Learned estimates of DFT results for materials that may not exist (not first-principles results):

| Crystal | Space group | Case | Method | Result |
|---|---|---|---|---|
| AsCrS (110) | Pmn2_1, No. 31 | - | an ML model of the study of adsorption in HSE06+D4 (starting from r2SCAN+rVV10's structures) | adsorption energy of H by HSE06+D4 -0.18 eV |
| Nb2PtS5 | C2/m | (201) surface | ML-r2SCAN | adsorption energy of OH by r2SCAN 0.28 eV |